Neural-network predictions for materials that may not exist

- amorphous zinc-tellurium (5 at.% Zn and 95 at.% Te): ML-r2SCAN with HSE06's shift (remark: a learned potential made the glass; this method failed a lab check) estimated Tauc gap 0.5 eV
- intermetallic La5Al5Sn [P-6m2], neutral missing lanthanum atom (VLa), under lanthanum-rich conditions: ML-r2SCAN formation energy 2.2 eV
- intermetallic Sc3PdCu3 [Imm2]: ML-r2SCAN plasma frequency 3.6 eV
- CuGeO3 [R-3]: ML-r2SCAN and HSE06 static dielectric constant 5.3